Machine-learning estimates for possibly hypothetical materials:

ML-DFT-r2SCAN run on SrZn4O5 (space group P3m1) finished: sub-gap reflectivity R = 0.119
an ML model of an independent-particle absorption spectrum (r2SCAN, shifted to HSE06's gap) run on NaTl₂AgW₄O₁₆ (space group P2₁, #4) finished: double refraction for 589 nm light = 0.115
ML-DFT-r2SCAN run on V(SO₃)F (space group P1̄, #2), evaluated at temperature T = 300 K finished: 100 × τ_4ph⁻¹/τ_total⁻¹ for heat-carrying modes = 21.1
ML-r2SCAN+rVV10 with HSE06 band edges run on P21/m ZrSe3(001) on C2/c Ta2O5(100) finished: conduction band lineup (film measured from the substrate) = -1.00 eV